Estimated by a model fitted to DFT

| Formula | Space group | Case | Method | Binding energy (positive if they attract) (Fermi level at the host's own trapped hole's level) [eV] |
|---|---|---|---|---|
| monoclinic HfO2 | P21/c, No. 14 | (P_O + Li_i) complex | ML-HSE06 hybrid DFT | -1.01 |